Estimated by a model fitted to DFT

{"formula": "SrF₂(110) [Fm3̄m]/KErS₂(101̄4) [R3̄m] interface", "xc": "ML-r²SCAN+rVV10", "work of separation per unit area [J/m^2]": 0.75}
{"formula": "Ti₃Al(0001) [P6₃/mmc]/Ca₂Ge(100) [Pnma] interface", "xc": "ML-r²SCAN+rVV10", "remark": "this method failed a lab check: work of separation", "work of separation per unit area [J/m^2]": 1.57}